Calculated results with some random noise added

HfO2 (Pca21), nearest-neighbor pair of Ta in place of one Hf atom and a La_Hf substitution
functional: approximate HSE06
transition level above valence band (+1/0): 0.76 eV

corundum (Al2O3), first-neighbour pair formed by the Ca_Al substitutional defect and the H_i defect
functional: approximate HSE06
E(0/-2) − E_VBM: 5.86 eV